Within ML-r2SCAN+rVV10, a (100)-oriented surface of cubic Bi1 Se3 Tl3 in P2_13, cubic (from the bulk band edges) is found to have an ionization potential of 4.8 eV. Within ML-r2SCAN+rVV10, a (001)-oriented surface of monoclinic Ge1 K1 S4 Y1 in P2_1, monoclinic (from the bulk band edges) is found to have an ionization potential of 4.4 eV. A (103)-oriented surface of tetragonal Sb2 Zn1 in P4_32_12, tetragonal (from the bulk band edges) was studied in ML-HSE, where its ionization potential equals 5.0 eV. Within ML-r2SCAN+U, a (001)-oriented surface of monoclinic Al1 Hg2 O6 V1 in C2/c, monoclinic (from the bulk band edges) is found to have an ionization potential of 7.1 eV. A (213)-oriented surface of tetragonal Ca2 Mg1 O6 Te1 in I4/m, tetragonal (from the bulk band edges) was studied in ML-HSE, where its ionization potential equals 6.5 eV. A (0001)-oriented surface of hexagonal O7 Sn1 V2 in P6_3/m, hexagonal (from the bulk band edges) was studied in ML-r²SCAN, where its ionization potential equals 9.0 eV. Within ML-r2SCAN+U, a (130)-oriented surface of orthorhombic B1 Na2 O5 U1 in Cmcm, orthorhombic (from the bulk band edges) is found to have an ionization potential of 4.1 eV. A (100)-oriented surface of triclinic Fe1 Li1 O7 P2 in P1, triclinic (from the bulk band edges) was studied in ML-HSE, where its ionization potential equals 9.6 eV. Within ML-r2SCAN+rVV10, a (010)-oriented surface of orthorhombic Au1 Cu1 Ge1 Se3 in Pca2_1, orthorhombic (from the bulk band edges) is found to have an ionization potential of 5.2 eV. Within ML-r2SCAN+rVV10, a (010)-oriented surface of monoclinic Ag1 Ga1 Hg1 S3 in Cm, monoclinic (from the bulk band edges) is found to have an ionization potential of 5.6 eV. Within ML-r2SCAN+rVV10, a (010)-oriented surface of orthorhombic As1 Bi1 Cu2 S4 in Pmn2_1, orthorhombic (from the bulk band edges) is found to have an ionization potential of 5.2 eV. Within ML-r²SCAN, a (100)-oriented surface of orthorhombic Ba2 S5 Y2 in Pnma, orthorhombic (from the bulk band edges) is found to have an ionization potential of 4.9 eV. A (11-20)-oriented surface of hexagonal N10 Si3 Y6 in P6_3mc, hexagonal (from the bulk band edges) was studied in ML-r²SCAN, where its ionization potential equals 3.2 eV. Within ML-r2SCAN+rVV10, a (120)-oriented surface of orthorhombic K2 Se5 in P2_12_12_1, orthorhombic (from the bulk band edges) is found to have an ionization potential of 4.6 eV. Within ML-r²SCAN, the (01-15) surface of Zr9Ti3N16 in R-3m (from the bulk band edges) is found to have an ionization potential of 4.6 eV. A (100)-oriented surface of tetragonal Be1 Cd4 Se5 in I-4, tetragonal (from the bulk band edges) was studied in ML-r2SCAN+rVV10, where its ionization potential equals 6.0 eV.